Estimates for ideal, clean interfaces

Q: What does ML-estimated r2SCAN+rVV10 give for MgB2(0001) on a Cu2ZnGeSe4(103) substrate (remark: this method failed a lab check: work of separation)?
A: The work of separation is 1.52 J/m².

Q: What does ML-estimated r2SCAN+rVV10 give for Fm-3m ScN(100) on Fd-3m Si(110)?
A: The work of separation is 1.71 J/m².

Q: What does ML-estimated r2SCAN+rVV10 give for the SiC(110) (zinc blende type)–Rh(001) interface (remark: this method failed its lab check)?
A: The work of separation is 4.21 J/m².

Q: What does ML-estimated r2SCAN+rVV10 give for Fm-3m MgO(100) on R-3m RbHoO2(0001)?
A: The work of separation is 0.17 J/m².

Q: What does ML-estimated r2SCAN+rVV10 give for P-3m1 Ta2C(0001) on Pm-3m LuPd(100)?
A: The work of separation is 3.73 J/m².

Q: What does ML-estimated r2SCAN+rVV10 give for BaCeO3(001) on a cubic HfO2(110) substrate?
A: The work of separation is 2.35 J/m².

Task: estimate the ML-estimated r2SCAN+rVV10 result for Ru5Si3(010) on a ThNi2(10-10) substrate.
Answer: work of separation 4.91 J/m²

Task: estimate the ML-estimated r2SCAN+rVV10 result for TaO2(101) on a Ru4Si3(010) substrate.
Answer: work of separation 2.41 J/m²

Task: estimate the ML-estimated r2SCAN+rVV10 result for TiSe(10-10) on a CuAu(110) substrate.
Answer: work of separation 1.4 J/m²

Task: estimate the ML-estimated r2SCAN+rVV10 result for Fm-3m Ir(111) on Pmmn Cu3Ge(100).
Answer: work of separation 4.17 J/m²

Task: estimate the ML-estimated r2SCAN+rVV10 result for Ti5Al2C3(0001) on a Ni2B(101) substrate.
Answer: work of separation 4.97 J/m²

Q: What does ML-estimated r2SCAN+rVV10 give for WSe2(0001) on a BeTe(110) substrate?
A: The work of separation is 0.23 J/m².